These calculated values have been blurred a little, so none is exact

Calculations on a nearest-neighbor C_N–Zr_Al pair in AlN with approximate HSE06 yield a pair binding energy (positive = bound) for (C_N–Zr_Al)⁰ formed from C_N¹⁻ + Zr_Al¹⁺ of 0.91 eV.
With approximate HSE06, we obtain for a nearest-neighbor N_Si–Sn_Si pair in Si a pair binding energy (positive = bound) for (N_Si–Sn_Si)¹⁻ formed from N_Si¹⁻ + Sn_Si⁰ of 0.47 eV.
Calculations on Mn interstitial migration in zinc-blende BN in F4̄3m (net charge 0, unpaired electrons: 1) with approximate r2SCAN (remark: If the spin changes on the way, to 3 unpaired electrons, the barrier in r2SCAN could be as low as 1.60 eV; If the spin changes on the way, to 3 unpaired electrons, the barrier in HSE06 could be as low as 1.38 eV) yield a migration barrier in all three dimensions of 2.32 eV.
Calculations on Br interstitial migration in rhombohedral LiTaO₃ in R3c (singly positive) with approximate HSE06 yield a migration energy barrier along the [1 2 1̄] direction of 0.98 eV.
With approximate r2SCAN, we obtain for Mo interstitial migration in ordered zinc-blende InGaAs₂ in P4̄m2 (doubly positive, unpaired electrons: 2) (remark: The search reached its limit of time before it had tried every likely hop, so a lower path is likelier than usual; If the spin changes on the way, to 4 unpaired electrons, the barrier in r2SCAN could be as low as 0.62 eV; If the spin changes on the way, to 4 unpaired electrons, the barrier in HSE06 could be as low as 0.62 eV) a ΔEm for migration in the (0 0 1) plane of 1.09 eV.
With approximate HSE06, we obtain for a nearest-neighbor Hf_Si–S_O pair in α-quartz SiO₂ (remark: Hf_Si–S_O(+3) may not be converged; the host may rearrange around Hf_Si–S_O(+2)) a (3+/2+) triple donor level above the valence band of 0.41 eV.
Calculations on a nearest-neighbor La_Hf–Ti_Hf pair in monoclinic HfZrO₄ in Pc (modeled as an ordered alloy) with approximate HSE06 (remark: the host may rearrange around La_Hf–Ti_Hf(+1); the host may rearrange around La_Hf(+1)) yield a pair binding energy (positive = bound) for (La_Hf–Ti_Hf)¹⁺ formed from La_Hf¹⁺ + Ti_Hf⁰ of 0.55 eV.
With approximate HSE06, we obtain for a nearest-neighbor F_O–V_O pair in theta-Al₂O₃ in C2/m a pair binding energy (positive = bound) for (F_O–V_O)³⁺ formed from F_O¹⁺ + V_O²⁺ of -0.38 eV.
Calculations on C on N's site next to Sc on Ga's site in wurtzite GaN in P63mc with approximate HSE06 (remark: the host may rearrange around C_N(+3)) yield a pair binding energy (positive = bound) for (C_N–Sc_Ga)³⁺ formed from C_N³⁺ + Sc_Ga⁰ of 0.3 eV.
Calculations on a vacancy of O next to a vacancy of O in cubic Sc2O3 in Ia-3 with approximate HSE06 yield a pair binding energy (positive = bound) for neutral defects of 0.09 eV.
With approximate HSE06, we obtain for Ge on Zr's site next to a vacancy of O in monoclinic ZrO2 in P21/c a pair binding energy (positive = bound) for Fermi level at the conduction band minimum of 0.25 eV.
With approximate HSE06, we obtain for a nearest-neighbor F_O–Hᵢ pair in orthorhombic HfO₂ in Pca2₁ a (0/2-) transition level above the valence band of 5.52 eV.
With approximate HSE06, we obtain for Au interstitial migration in 4H-SiC in P6₃mc (singly negative) a ΔEm for migration in the (0 0 1) plane of 1.53 eV.
With approximate HSE06, we obtain for a nearest-neighbor Si_Al–Si_Al pair in rhombohedral LaAlO₃ in R3̄c a pair binding energy (positive = bound) for (Si_Al–Si_Al)²⁺ formed from Si_Al¹⁺ + Si_Al¹⁺ of -0.45 eV.
Calculations on Al on C's site next to a vacancy of C in C in Fd-3m with approximate HSE06 yield a pair binding energy (positive = bound) for Fermi level at the valence band maximum of 6.79 eV.
Calculations on a nearest-neighbor V_O–Hᵢ pair in sinoite (Si₂N₂O) with approximate HSE06 (remark: v_O–H_i(+3) is lower with its parts further apart; the atom fills the vacancy) yield a (3+/1+) transition level above the valence band of 0.28 eV.
Calculations on a nearest-neighbor F_O–F_O pair in antiferrodistortive SrTiO₃ with approximate HSE06 (remark: sensitive to the host's soft mode; the perfect host can distort, which the reference lacks) yield a pair binding energy (positive = bound) for neutral defects of 0.39 eV.
With approximate HSE06, we obtain for a nearest-neighbor P_Ge–Hᵢ pair in Ge a pair binding energy (positive = bound) for neutral defects of 1.52 eV.
Calculations on interstitial H next to interstitial H in zinc-blende ZnSe in F-43m with approximate HSE06 yield a pair binding energy (positive = bound) for Fermi level in the middle of the gap of 1.94 eV.
Calculations on Cl interstitial migration in rutile SnO₂ in P4₂/mnm (singly positive) with approximate r2SCAN yield a migration energy barrier along the [0 0 1] direction of 0.95 eV.
Calculations on a nearest-neighbor S_As–V_As pair in GaAs with approximate HSE06 (remark: the host may rearrange around S_As–v_As(0); S_As–v_As can rearrange into a lower defect) yield a (2+/0) transition level above the valence band of 0.34 eV.
Calculations on C on O's site next to Zr on In's site in bixbyite In2O3 in Ia-3 with approximate HSE06 (remark: C_O–Zr_In(+2) has rearranged away from the named sites) yield a pair binding energy (positive = bound) for (C_O–Zr_In)²⁺ formed from C_O²⁺ + Zr_In¹⁺ + e⁻ of -0.36 eV.
With approximate r2SCAN, we obtain for V_Ni-mediated Mg_Ni diffusion in Ni a migration barrier in all three dimensions of 0.96 eV.
With approximate r2SCAN, we obtain for V_Au-mediated Re_Au diffusion in Au a migration barrier in all three dimensions of 1.18 eV.
Calculations on a nearest-neighbor Mg_Zn–Fᵢ pair in monoclinic InGaZnO₄ in P2/m (modeled as an ordered alloy) with approximate HSE06 (remark: Mg_Zn–F_i(+1) can rearrange into a lower defect; Mg_Zn–F_i can rearrange into a lower defect; the host may rearrange around Mg_Zn–F_i(+1); F_i(+1) can rearrange into a lower defect; F_i can rearrange into a lower defect) yield a pair binding energy (positive = bound) for (Mg_Zn–Fᵢ)¹⁺ formed from Mg_Zn⁰ + Fᵢ¹⁺ of 0.08 eV.
Calculations on Li on Ga's site next to N on O's site in β-Ga2O3 in C2/m with approximate HSE06 yield a pair binding energy (positive = bound) for (Li_Ga–N_O)³⁻ formed from Li_Ga²⁻ + N_O¹⁻ of -1.65 eV.
With approximate HSE06, we obtain for a nearest-neighbor Cl_O–F_O pair in ZnO a pair binding energy (positive = bound) for neutral defects of -0.19 eV.
Calculations on Sb migration by the interstitial mechanism in GeO2 in P42/mnm (rutile, charge +5) with approximate HSE06 yield a migration energy barrier along the [0 1 0] direction of 3.22 eV.
With approximate HSE06, we obtain for B interstitial migration in InP (singly positive) a migration barrier in all three dimensions of 1.15 eV.
With approximate HSE06, we obtain for a nearest-neighbor Te_P–Hᵢ pair in GaP a pair binding energy (positive = bound) for neutral defects of 2.16 eV.
With approximate r2SCAN, we obtain for V_W-mediated Ta_W diffusion in W a migration barrier in all three dimensions of 2.16 eV.